Machine-learning estimates, not calculations

formula & symmetry & system & theory & remark & result \\
\hline
3C-SiC & F-43m & nearest-neighbor pair of a potassium atom at an interstitial site and beryllium on the silicon site & ML-predicted HSE06 & shallow levels aren't counted & 0/-1 level, VBM-referenced 0.68 eV \\
monoclinic HfO2 & - & substitutional Re on the Hf site in the first coordination shell of the F interstitial & ML-estimated HSE06 & shallow levels aren't counted & +2/+1 thermodynamic level (from VBM) 2.08 eV \\
InGaZnO4 & P2/m & manganese on the zinc site paired with nitrogen on the oxygen site, an ordered alloy & estimated HSE06 & shallow levels aren't counted & location of ε(+4/+1) above the valence band edge 1.02 eV \\
monoclinic ZrO2 & - & nearest-neighbor pair of rhenium on the zirconium site and carbon in place of one oxygen atom & ML-estimated HSE06 & shallow levels aren't counted & (-2/-3) level measured from the valence band maximum 5.14 eV \\